Estimates from a network trained on simulations for possibly hypothetical materials:

[ML-DFT (PBEsol)] ordered MgAg2Sn0.875Ge0.125 (No. 115): formation energy = -0.1 eV per atom
[ML-r2SCAN meta-GGA] Y4SiCSb (No. 63), neutral C vacancy, in the carbon-rich limit: formation energy = 1.2 eV
[ML-r2SCAN meta-GGA] MgAg3Zn (C2/c): formation energy = -0.1 eV per atom
[ML-r2SCAN meta-GGA] In (I4/mmm), dilute Yb solute: heat of solution from its element = -1.1 eV